Machine-learning estimates, not calculations

We ran ML-estimated r2SCAN+rVV10 on P4/nmm PaAs2(001) on Pnma CoB(210) and found that its work of separation per unit area is 2.16 J m⁻².
We ran ML-estimated r2SCAN+rVV10 on F-43m BeTe(100) on F-43m InP(100) and found that its work of separation per unit area is 1.83 J m⁻².
We ran ML-estimated r2SCAN+rVV10 on R-3m Sb(0001) on Pc Ag2ZnSiS4(010) (remark: this method failed a lab check: work of separation) and found that its work of separation per unit area is 0.35 J m⁻².
When Pm-3m LaPb3(100) on R-3c GaBO3(10-14) is calculated with ML-estimated r2SCAN+rVV10 (remark: this method failed a lab check: work of separation), the work of separation per unit area is 0.98 J m⁻².
When palladium monotelluride (10-10) with an iron palladium (001) overlayer is calculated with ML-estimated r2SCAN+rVV10, the work of separation per unit area is 2.62 J m⁻².
We ran ML-estimated r2SCAN+rVV10 on ZrIr3 (100) with an aluminum (111) overlayer and found that its work of separation per unit area is 6 J m⁻².
When magnesium (0001) with a LaPb3 (111) overlayer is calculated with ML-estimated r2SCAN+rVV10, the work of separation per unit area is 1.21 J m⁻².
When the magnesium (0001)/TiO2-terminated strontium titanate (001) interface is calculated with ML-estimated r2SCAN+rVV10 (remark: this method failed a lab check: a work of adhesion's change between two substrates), the interface separation energy is 1.3 J m⁻².
When the magnesium (0001)/potassium chloride (001) interface is calculated with ML-estimated r2SCAN+rVV10 (remark: this method failed a lab check: a work of adhesion's change between two substrates), the interface separation energy is 0.2 J m⁻².
We ran ML-estimated r2SCAN+rVV10 on the copper (111)/zinc oxide (11−20) interface (remark: this method failed a lab check: a work of adhesion's change between two substrates) and found that its interface separation energy is 1.41 J m⁻².
We ran ML-estimated r2SCAN+rVV10 on C2/m In2Ge2O7(010) on I4/mmm Sr4As2O(001) and found that its work of separation per unit area is 2.02 J m⁻².
We ran ML-estimated r2SCAN+rVV10 on zinc (0001) with a niobium diboride (10-11) overlayer and found that its work of separation per unit area is 1.79 J m⁻².
We ran ML-estimated r2SCAN+rVV10 on P6/mmm ThIr5(0001) on R-3m SmSI(0001) (remark: this method failed a lab check: work of separation) and found that its work of separation per unit area is 1.01 J m⁻².
When ErMg (110) with a Co2MnSi (110) overlayer is calculated with ML-estimated r2SCAN+rVV10, the work of separation per unit area is 3.22 J m⁻².
When Pm-3m NbO(100) on Imma Zn2SnO4(001) [spinel (100)] is calculated with ML-estimated r2SCAN+rVV10 (remark: this method failed a lab check: work of separation), the work of separation per unit area is 3.52 J m⁻².
When Pna21 ZnSiN2(100) on Pna21 ZnCl2(110) is calculated with ML-estimated r2SCAN+rVV10, the work of separation per unit area is 1.15 J m⁻².
We ran ML-estimated r2SCAN+rVV10 on calcium (100) with a Zr5Si3 (10-10) overlayer and found that its work of separation per unit area is 1.8 J m⁻².
We ran ML-estimated r2SCAN+rVV10 on niobium diboride (0001) with a titanium disilicide (001) (Fddd) overlayer and found that its work of separation per unit area is 4.81 J m⁻².
We ran ML-estimated r2SCAN+rVV10 on silver gallium telluride (110) with a LaPb3 (110) overlayer (remark: this method failed a lab check: work of separation) and found that its work of separation per unit area is 0.97 J m⁻².
When Nb3Se4 (11-20) with a Nb5Se4 (110) overlayer is calculated with ML-estimated r2SCAN+rVV10, the work of separation per unit area is 0.59 J m⁻².
When P4/mbm V3B2(100) on Pbam Bi2Al4O9(010) is calculated with ML-estimated r2SCAN+rVV10 (remark: this method failed a lab check: work of separation), the work of separation per unit area is 2.36 J m⁻².
When tin (110) with a hafnium (10-10) overlayer is calculated with ML-estimated r2SCAN+rVV10, the work of separation per unit area is 2.82 J m⁻².
We ran ML-estimated r2SCAN+rVV10 on Ir4Si5 (10-1) with a cubic lanthanum (111) overlayer and found that its work of separation per unit area is 3.39 J m⁻².
When Ni3Sn4 (001) with a Mo3B2 (201) overlayer is calculated with ML-estimated r2SCAN+rVV10, the work of separation per unit area is 2.81 J m⁻².